* Mn2Zn9Cu9Pt3Rh (P1): ML-r²SCAN spin polarization at the Fermi level -7 %